{"compound": "Mg3 Pt1 Y4", "space_group": "Pmm2, #25", "method": "ML-r2SCAN", "position of the reflectivity dip [nm]": 456}
{"compound": "B1 Ge4 Ir2 La1 W3", "space_group": "Cmmm, #65", "method": "ML-r2SCAN", "position of the reflectivity dip [nm]": 522}
{"compound": "Ag1 In1 Zr4", "space_group": "C2/m, #12", "method": "ML-r2SCAN", "position of the reflectivity dip [nm]": 518}
{"compound": "BiTe2", "space_group": "P-3m1", "method": "ML-r2SCAN", "position of the reflectivity dip [nm]": 581}
{"compound": "Al7 La3 Zn2", "space_group": "R-3m, #166", "method": "ML-r2SCAN", "position of the reflectivity dip [nm]": 520}
{"compound": "B1 Ca1 Ir2 Zn2", "space_group": "I222, #23", "method": "ML-r2SCAN", "position of the reflectivity dip [nm]": 538}
{"compound": "Fe3 Hf1 Pd5 Pt1", "space_group": "P6/mmm, #191", "method": "ML-r2SCAN", "position of the reflectivity dip [nm]": 577}
{"compound": "Gd1 La1 O1 P1", "space_group": "P4/nmm, #129", "method": "ML-r2SCAN", "position of the reflectivity dip [nm]": 646}
{"compound": "Ag3 Dy1 Si2", "space_group": "P6/mmm, #191", "method": "ML-r2SCAN", "position of the reflectivity dip [nm]": 499}
{"compound": "Fe1 Ga1 In1 Ti1", "space_group": "F-43m, #216", "method": "ML-r2SCAN", "position of the reflectivity dip [nm]": 528}
{"compound": "Ca8SiAs3Te4", "space_group": "R-3m", "method": "ML-r2SCAN", "position of the reflectivity dip [nm]": 546}
{"compound": "Cu6 Mg1 Ti6", "space_group": "Immm, #71", "method": "ML-r2SCAN", "position of the reflectivity dip [nm]": 454}
{"compound": "Bi2 Sc5", "space_group": "Cmcm, #63", "method": "ML-r²SCAN+rVV10", "position of the reflectivity dip [nm]": 548}
{"compound": "Ga1 Pd4 Zn2 Zr1", "space_group": "P4/mmm, #123", "method": "ML-r2SCAN", "position of the reflectivity dip [nm]": 637}
{"compound": "Au1 Ge1 Si1 V1 Zn1", "space_group": "P31m, #157", "method": "ML-r2SCAN", "position of the reflectivity dip [nm]": 547}
{"compound": "Cu1 Hf2 Pt3", "space_group": "P4mm, #99", "method": "ML-r2SCAN", "position of the reflectivity dip [nm]": 648}
{"compound": "Al2 Mn1 N1 Nb4", "space_group": "P-3m1, #164", "method": "ML-r2SCAN", "position of the reflectivity dip [nm]": 510}
{"compound": "Pd1 Pt5", "space_group": "P4/mmm, #123", "method": "ML-r2SCAN", "position of the reflectivity dip [nm]": 462}
{"compound": "Mn4 Ti5 Zr1", "space_group": "P4/mmm, #123", "method": "ML-r2SCAN", "position of the reflectivity dip [nm]": 529}
{"compound": "Fe3CoSi4", "space_group": "R3", "method": "ML-r2SCAN", "position of the reflectivity dip [nm]": 517}
{"compound": "O6 Sc5 Zn1", "space_group": "Immm, #71", "method": "ML-r2SCAN", "position of the reflectivity dip [nm]": 477}
{"compound": "Ge2 Mg1 Ni3 Ti2", "space_group": "I4/mmm, #139", "method": "ML-r2SCAN", "position of the reflectivity dip [nm]": 559}
{"compound": "Li3 Mg1 Zn1", "space_group": "I-43m, #217", "method": "ML-r2SCAN", "position of the reflectivity dip [nm]": 461}
{"compound": "YScCTe", "space_group": "P-6m2", "method": "ML-r2SCAN", "position of the reflectivity dip [nm]": 429}